Estimates for ideal, clean interfaces

formula; method; remark; work of separation W_sep [J/m²]
bcc niobium (110)/orthorhombic platinum monogermanide (101); ML-r²SCAN+rVV10; -; 4
P42/mnm IrO2(100) on Pm-3m MgAu(111); ML-r²SCAN+rVV10; -; 2.7
A15 Nb3Te (111)/fcc lead (111); ML-r²SCAN+rVV10; -; 2.2
graphite-structured carbon (0001)–silver (001) interface; ML-r²SCAN+rVV10; this method failed its lab check; 0.5
cubic scandium antimonide (100)/rock-salt lithium iodide (100); ML-r²SCAN+rVV10; this method failed a lab check: work of separation; 0.7
trigonal BaMg2Bi2 (0001)/α-Cr2O3 (0001); ML-r²SCAN+rVV10; -; 2.5
Pm-3m YbPd(110) on F-43m SiC(110); ML-r²SCAN+rVV10; this method failed a lab check: work of separation; 2.5
Pm-3m Ni3Si(110) on P63/mmc CaIn2P2(0001); ML-r²SCAN+rVV10; this method failed a lab check: work of separation; 3.1